Neural-network predictions for known or invented materials (not simulated directly).

ML-r2SCAN meta-GGA predicts that Ba5Re3O15F in P63cm has a conduction-band effective mass of 19 mₑ.
ML-r²SCAN+rVV10 predicts that a-Hf₀.₇₈Zr₀.₁₄Ti₀.₀₈O₂ (remark: a learned potential made the glass) has a volumetric mass density of 8.6 g/cm³.